## hexagonal La$_{3}$LiSnSe$_{7}$ (10$\bar{1}$0) surface [P6$_{3}$, No. 173]
ML-RPBE results
RPBE ΔE$_{ads}$(*H): 0.63 eV

## monoclinic PdCu$_{3}$Sn$_{4}$ (102) surface [P2$_{1}$/m, No. 11]
an ML model of the study of adsorption in HSE06+D4 (starting from r2SCAN's structures) results
energy of adsorption of sulfur from D4-corrected HSE06: -0.73 eV

## SrAgZn3 [P-3m1], (0001) surface
ML-RPBE results
RPBE ΔE$_{ads}$(*Cl): -2.22 eV

## tetragonal Fe$_{4}$Ag$_{5}$ (210) surface [I4/mmm, No. 139]
an ML model of the study of adsorption in HSE06+D4 (starting from r2SCAN+rVV10's structures) results
energy of adsorption of hydrogen from D4-corrected HSE06: -0.51 eV